formula & space group & system & method & remark & result \\
\hline
In$_{2}$Zn$_{5}$S$_{8}$ & P2 & absolute temperature 300 K & ML-r²SCAN & - & lattice thermal diffusivity 5.4 mm²/s \\
Ag$_{3}$Fe$_{2}$B & P-3m1 & - & ML-r²SCAN & - & Debye temperature 286 K \\
Ge8NiAs2 & C2/m & - & ML-r²SCAN & - & states at Fermi level with spin-orbit coupling 0.123 per eV per atom \\
FeBSe$_{3}$ & C2/m & - & ML-r2SCAN shifted to the HSE06 gap & - & birefringence at 589 nm 1.19 \\
Al$_{16}$Sb$_{19}$ & R3 & - & ML-r2SCAN+rVV10 and r2SCAN & - & highest polar longitudinal frequency 358 cm-1 \\
ordered Cd$_{2.5}$Hg$_{0.5}$SiF$_{10}$ & P2/m & - & ML-r²SCAN & - & hole density of states mass 10.8 m_e \\
V4O5 & P42/nmc & - & ML-r2SCAN and PBEsol+U & - & strongest infrared line's intensity 2820 km/mol \\
PTe & I4/mmm & - & ML-r2SCAN+rVV10 & - & cohesive energy 2.71 eV/atom \\
Sc5Sn4 & P63/mcm & - & ML-r²SCAN & - & states at Fermi level with spin-orbit coupling 0.601 per eV per atom \\
Nd2BiNF & I-4m2 & - & ML-r²SCAN & - & elastic constant (C66) 43.3 GPa \\
Ag$_{4}$In$_{5}$ScLa$_{6}$ & I4/mmm & - & ML-r²SCAN & - & interband ε2 (1.5 eV) 26.6 \\
Sc$_{2}$Ba$_{2}$N$_{2}$O & P-3m1 & - & ML-r2SCAN+rVV10 & - & Poisson ratio 0.299 \\
ScTi2Ga3Ni4Ir & P-62m & - & ML-r²SCAN & - & volume 13.8 Å³ per atom \\
InPd$_{6}$Mn & C2/m & - & ML-r²SCAN & - & elastic constant (C33) 235 GPa \\
non-crystalline Si–O–H (35 at.% Si, 53 at.% O and 12 at.% H, 2.484 g/cc) & - & - & ML-r2SCAN+rVV10 & a learned potential made the glass; the potential biases the coordination & mean coordination 4.0 \\
CuFe$_{4}$CsP$_{2}$O$_{14}$ & C2 & - & ML-HSE & - & reflectance below the gap 0.116 \\